Surrogate-model predictions for real and hypothetical materials:

NdGa2FeRu [P-6m2] by ML-r2SCAN → second-order elastic constant C13 77 GPa